Machine-learning estimates, not calculations

formula, method, work per unit area to separate the interface into two free surfaces [J/m²]
Sb2Te (0001) [P-3m1]/MoN (10-11) [P6_3mc] interface, surrogate r²SCAN+rVV10, 1.51
Fd-3m LaPt2(110) on P4/nmm TaMoN(001), surrogate r²SCAN+rVV10, 1.99
YGe (010) [Cmcm]/LaS (100) [Fm-3m] interface, surrogate r²SCAN+rVV10, 1.14
Pmmn Cu3Ge(001) on Fm-3m Co2MnSi(110), surrogate r²SCAN+rVV10, 2.89